# A fitted model's guesses for possibly hypothetical materials (not calculations)

When V2PtN (R3m) is calculated with ML-r2SCAN, the bulk modulus is 261 GPa.

We ran ML-r2SCAN on AlMn (P4/mmm) and found that its estimated band gap is 0.00 eV.

We ran ML-r2SCAN+D3 on glassy Te57As18Sb11Si10Se4 (remark: a learned potential made the glass) and found that its estimated gap without tail states is 1.11 eV.

When α-W(110) with a W2C(010) overlayer is calculated with ML-r2SCAN+rVV10 (remark: this method failed a lab check), the work of separation is 5.78 J/m².